- titanium disilicide(101̄0) surface (space group P6₂22): ML-r²SCAN electron work function 3.7 eV
- ScZr2Sb (space group I-4), (100) surface: ML-r²SCAN electron work function 3.4 eV
- MoSSe monolayer (S side down) in contact with Nb (110): ML-r²SCAN+rVV10 work of adhesion W_adh for rigid separation 2.2 J m-2
- CeAlSi₂ (space group P3̄m1), Al interstitial migration, path: the easiest: ML-r²SCAN on a learned potential's paths migration barrier 0.7 eV